Machine-learning estimates for real and hypothetical materials.

According to ML-r²SCAN+rVV10 shifted to the HSE06 gap, C5H7N3S (space group P21/c) has a refractive index at long wavelengths of 1.82. At the ML-r²SCAN level, ordered Al3.5In1.5Pt9 (space group P1) shows an elastic constant (C66) of 73.5 GPa.